- SbO(AsO4) (P212121): ML-r2SCAN G 45.2 GPa